{"compound": "C3H4BN2Cl3", "space_group": "P-1", "system": "O incorporated on the Cl sublattice (O_Cl)", "method": "ML-DFT-HSE06", "remark": "further charges may be stable", "(0/-) level relative to the valence band maximum [eV]": 1.3}
{"compound": "zinc carbonate", "space_group": "R3c", "system": "Al incorporated on the C sublattice (Al_C)", "method": "ML-r2SCAN with HSE06 band edges", "remark": "further charges may be stable", "(0/-) level relative to the valence band maximum [eV]": 1.5}